Calculated results with some random noise added

We ran approximate HSE06 on the Ti-on-Al substitution adjacent to Si at a site normally held by Al in sapphire (Al2O3) and found that its binding energy of the complex formed via Si_Al(+1) + Ti_Al(0) → Si_Al–Ti_Al(+1) is 0.28 eV.